These calculated values have been blurred a little, so none is exact

* ZnSe, interstitial Li carrying total charge +1, zinc-blende: approximate r2SCAN migration barrier (in all three dimensions) 0.33 eV
* zinc-blende InP, interstitial C atom with charge +2: approximate r2SCAN migration energy (in all three dimensions) 1.63 eV
* cuprite Cu2O, mobile interstitial Ge in charge state 0: approximate r2SCAN (remark: The lowest form's or the saddle's largest moves, in the smaller cell and then in HSE06, add up to over 0.8 Å, so HSE06's value is less sure) migration barrier (in all three dimensions) 1.19 eV
* MgO (space group Fm-3m), interstitial Co diffusion, rock-salt, charge 0, unpaired electrons: 1: approximate r2SCAN migration barrier (in all three dimensions) 0.25 eV
* GaN (space group P63mc), Al migration by the vacancy mechanism, wurtzite, on Ga's site, paired with a vacancy of Ga, charge -3: approximate r2SCAN migration energy (within the (0 0 1) plane) 2.05 eV
* AlN (space group P63mc), migration of interstitial Ga, wurtzite, charge +1: approximate r2SCAN activation energy for migration (within the (0 0 1) plane) 0.01 eV
* wurtzite ZnO, Cu_Zn bound to a nearest-neighbour Zn vacancy with charge -2, unpaired electrons: 1: approximate HSE06 rate-limiting migration barrier (within the (0 0 1) plane) 1.5 eV
* rhombohedral YOF, Pd interstitial with charge 0: approximate r2SCAN migration barrier (within the (0 0 1) plane) 1.64 eV
* SiC (space group P63mc), interstitial Mg [+2], 4H: approximate r2SCAN energy barrier for diffusion (excluding formation) (within the (0 0 1) plane) 2.72 eV
* W (space group Im-3m), Co substituting W and migrating via a W vacancy, bcc: approximate r2SCAN migration energy (in all three dimensions) 1.65 eV
* SrTiO3, interstitial Ru atoms [+4], tetragonal, unpaired electrons: 2: approximate r2SCAN (remark: The search reached its limit of time before it had tried every likely hop, so a lower path is likelier than usual; The test that the top is a first-order saddle didn't settle) migration barrier (in all three dimensions) 0.38 eV
* Al2O3, interstitial Si atoms carrying total charge +4, corundum: approximate HSE06 (remark: r2SCAN's barrier changed by +0.51 eV from the smaller supercell to the larger, so it may not be converged in the cell's size) hopping barrier for long-range diffusion (in all three dimensions) 3.3 eV
* hexagonal La2O3, Sb in interstitial configuration in the -1 charge state: approximate r2SCAN diffusion barrier (within the (0 0 1) plane) 0.65 eV
* fcc Rh, Si on Rh moving with a neighbouring V_Rh: approximate r2SCAN energy barrier for diffusion (excluding formation) (in all three dimensions) 1.13 eV
* Si3N4, Sn_i in the +2 charge state, β-phase: approximate r2SCAN migration energy (along [0 0 1]) 0.36 eV
* LaAlO3, interstitial Pt atom with charge 0, rhombohedral: approximate HSE06 migration barrier (in all three dimensions) 1.39 eV
* GaSb (space group F-43m), Al_Ga–V_Ga complex with charge -3, zinc-blende: approximate r2SCAN kinetic barrier to long-range diffusion (in all three dimensions) 2.1 eV
* ZnTe (space group F-43m), interstitial zirconium diffusion, zinc-blende, charge +2, unpaired electrons: 2: approximate r2SCAN (remark: The search reached its limit of time before it had tried every likely hop, so a lower path is likelier than usual; If the spin changes on the way, to 0 unpaired electrons, the barrier in r2SCAN could be as low as 1.25 eV) migration barrier (in all three dimensions) 1.85 eV
* ZrSiO4, +6 state of W in interstitial configuration, zircon-type: approximate r2SCAN migration enthalpy (along [0 0 1]) 1.16 eV
* bulk hexagonal BN, Fe_int in the 0 charge state, unpaired electrons: 2: approximate r2SCAN diffusion barrier (within the (0 0 1) plane) 0.47 eV
* SiGe (space group F-43m), N atom at an interstitial site carrying total charge -1, ordered zinc-blende: approximate r2SCAN rate-limiting migration barrier (in all three dimensions) 0.73 eV
* fluorite-type CoSi2, Zn_Co–V_Co pair: approximate r2SCAN migration enthalpy (in all three dimensions) 3.3 eV
* Y3Al5O12 (space group Ia-3d), Ar interstitial carrying total charge 0, garnet: approximate HSE06 (remark: In r2SCAN a form with the displaced host atom further from the guest, or the host further rearranged, lies up to 0.5 eV below the lowest compact form) migration barrier (in all three dimensions) 0.57 eV
* InGaAs2, diffusing Cu interstitials in charge state +1, ordered zinc-blende: approximate r2SCAN (remark: The lowest form's or the saddle's largest moves, in the smaller cell and then in HSE06, add up to over 0.8 Å, so HSE06's value is less sure) rate-limiting migration barrier (within the (0 0 1) plane) 0.48 eV
* TiO2, -2 state of W_Ti bound to a nearest-neighbour Ti vacancy, anatase: approximate HSE06 migration barrier (along [1 0 0]) 2.68 eV
* Ag, Mo_Ag with a neighbouring V_Ag, fcc: approximate r2SCAN migration enthalpy (in all three dimensions) 0.75 eV
* rutile GeO2, Pd interstitial carrying total charge 0: approximate HSE06 migration enthalpy (along [0 0 1]) 0.35 eV
* HfSiO4, Mo atom at an interstitial site in the +2 charge state, zircon-type, unpaired electrons: 2: approximate r2SCAN rate-limiting migration barrier (along [0 0 1]) 1.66 eV
* fluorite CaF2, diffusing Sn interstitials, q = +2: approximate r2SCAN (remark: r2SCAN's barrier changed by -0.37 eV from the smaller supercell to the larger, so it may not be converged in the cell's size) activation energy for migration (in all three dimensions) 2.74 eV
* bulk 2H-MoS2, C on interstitial sites in the 0 charge state: approximate HSE06 activation energy for migration (within the (0 0 1) plane) 2.32 eV
* CdTe (space group F-43m), Li on the Cd site paired with a Cd vacancy with charge -3, zinc-blende: approximate HSE06 (remark: The guest and the vacancy have formal charges of one sign, so they may repel, and be kept together only by the definition) rate-limiting migration barrier (in all three dimensions) 0.77 eV
* Sc2O3 (space group Ia-3), zirconium migration by the interstitial mechanism, bixbyite, charge +2: approximate r2SCAN energy barrier for diffusion (excluding formation) (in all three dimensions) 1.4 eV